Machine-learning estimates, not calculations

Pm-3m YMg(100) on Fddd TiSi₂(111) by surrogate r2SCAN+rVV10 => work of separation 3.08 J/m²
Pm-3m YZn(100) on Pnma Ru4Si3(001) by surrogate r2SCAN+rVV10 => work of separation 3.37 J/m²
Fm-3m Fe₃Si(100) on R-3m B₆O(0001) by surrogate r2SCAN+rVV10 (remark: this method failed a lab check: work of separation) => work of separation 3.92 J/m²
Fm-3m Th(100) on Im-3m Li(110) by surrogate r2SCAN+rVV10 => work of separation 1.31 J/m²